Cu3Au(111)/BaO(001) by ML-r2SCAN+rVV10 (remark: this method failed a lab check) -> work of separation 0.83 J/m²
Ir(111)/Mo2C(101) by ML-r2SCAN+rVV10 (remark: this method failed a lab check) -> work of separation 4.45 J/m²
Pb(001)/N-terminated Ta2N(11−21) by ML-r2SCAN+rVV10 (remark: this method failed a lab check) -> work of separation 0.94 J/m²
Pt(111) on TiC(001) (rock salt structure) by ML-r2SCAN+rVV10 (remark: this method failed a lab check) -> work of separation 3.34 J/m²
Sc(0001)/CaCO3(10−14) by ML-r2SCAN+rVV10 (remark: this method failed a lab check) -> work of separation 1.33 J/m²
Mo(110)/BeAl2O4(101) by ML-r2SCAN+rVV10 (remark: this method failed a lab check) -> work of separation 1.83 J/m²
Ce(001) on LiNbO3(11−20) (lithium niobate structure) by ML-r2SCAN+rVV10 (remark: this method failed a lab check) -> work of separation 2.23 J/m²
W(110)/Ta-terminated Ta2N(10−11) by ML-r2SCAN+rVV10 (remark: this method failed a lab check) -> work of separation 5.20 J/m²
Ag(001) on Ti-ended Ti5Si3(0001) (Mn5Si3 structure) by ML-r2SCAN+rVV10 (remark: this method failed a lab check) -> work of separation 2.40 J/m²
Pd(111) on HfO2(100) (polar orthorhombic hafnia structure) by ML-r2SCAN+rVV10 (remark: this method failed a lab check) -> work of separation 1.34 J/m²
Li(110)/PtCoO2(11−20) by ML-r2SCAN+rVV10 (remark: this method failed a lab check) -> work of separation 3.25 J/m²
Pd(111)/Ta-terminated ε-TaN-structured TaN(0001) by ML-r2SCAN+rVV10 (remark: this method failed a lab check) -> work of separation 5.85 J/m²
Au(001)/Mo-terminated Mo2B(001) by ML-r2SCAN+rVV10 (remark: this method failed a lab check) -> work of separation 3.93 J/m²
Mo(110)/PbWO4(101) by ML-r2SCAN+rVV10 (remark: this method failed a lab check) -> work of separation 1.06 J/m²
Nb(110)/Pt-terminated PtCoO2(0001) by ML-r2SCAN+rVV10 (remark: this method failed a lab check) -> work of separation 6.45 J/m²
Ru(0001)/LaGaO3(100) by ML-r2SCAN+rVV10 (remark: this method failed a lab check) -> work of separation 1.80 J/m²
Tl(0001)/ZnF2(110) by ML-r2SCAN+rVV10 (remark: this method failed a lab check) -> work of separation 0.50 J/m²
AgMg(110)/MoO3(100) by ML-r2SCAN+rVV10 (remark: this method failed a lab check) -> work of separation 1.81 J/m²
CuAu(101)/BeO(10−10) by ML-r2SCAN+rVV10 (remark: this method failed a lab check) -> work of separation 0.62 J/m²
Rh(001)/Mo2C(111) by ML-r2SCAN+rVV10 (remark: this method failed a lab check) -> work of separation 4.59 J/m²
Rh(111)/LaB6(111) by ML-r2SCAN+rVV10 (remark: this method failed a lab check) -> work of separation 3.30 J/m²
Ag(001)/Pd2Si(11−21) by ML-r2SCAN+rVV10 (remark: this method failed a lab check) -> work of separation 2.30 J/m²
Sr(001) on BeO(10−10) (wurtzite structure) by ML-r2SCAN+rVV10 (remark: this method failed a lab check) -> work of separation 0.49 J/m²